Surrogate-model predictions

body-centered tetragonal Pa(101) on rhombohedral GeSb<sub>2</sub>Te<sub>4</sub>(0001) by ML-predicted r2SCAN+rVV10 (remark: this method failed a lab check: work of separation) => work of separation 2.21 J m⁻²
trigonal BaMg<sub>2</sub>P<sub>2</sub>(0001) on trigonal Er<sub>2</sub>O<sub>2</sub>Se(0001) by ML-predicted r2SCAN+rVV10 => work of separation 0.9 J m⁻²